Estimates, from a fitted model

# ML-estimated atomic volume [Å³]; ML-estimated elastic modulus E [GPa]
C1 I2 Ni2, 20.9 42
H4 O6 S1 Sc1, 10.37 48
Dy0.036Ho1.164Ga2.7MoO7.31, 11.85 170
Rb4HgBr6, 36.8 15
MgI1.6Cl0.4, 31.8 27
Mn4TlH3SN2O2, 13.40 66
Ce1 Li16 Na2, 24.6 10
As3 Br6 S4 V1, 27.1 19
Cu1 Na2 O8 Se2, 13.82 49
Cs2NaCuF6, 16.60 48
Ge1 O3, 14.02 64
C6H5AlF2O, 10.81 20
K2.85Rb0.15GdSi2O7, 15.76 90
K2O3Se (P21/c), 18.63 33
As8 Ba4 Ga2 I3 Na1 O18, 18.79 54
As1 Li1 Ni1, 14.09 78